Estimates, from a fitted model

Columns: ML-estimated enthalpy of formation [eV/atom]; ML-estimated volume per atom [Å³/atom]; ML-estimated thermal conductivity λ [W/(m K)]
GeAu5 0.03, 17.0, 30.6
MgHg0.1H2Cl1.9O -1.64, 15.6, 1.53
SGeO4 -1.54, 13.7, 3.99
GaGeBr7 -0.84, 34, 0.88
TbH2Cl -1.30, 14.8, 4.01
P2HCO6 -1.83, 12.4, 3.17
Li2PdCl4 -1.53, 21, 1.59
Ba1.764H2.529I0.9O0.1 -1.13, 24, 1.55
CdZn(GeO3)2 -1.82, 11.9, 4.46
CaGa2SiO6 -2.82, 11.2, 4.13
NaTb5S8 -2.25, 22, 1.31
FeNa2SeO5 -1.56, 13.2, 2.37
Nb11Fe2 (R-3m) -0.02, 17.0, 23.1
Ta2Co3 -0.24, 13.3, 10.2
RbTmF4 -3.96, 16.9, 2.16
Zr3Bi5 -0.52, 26, 8.4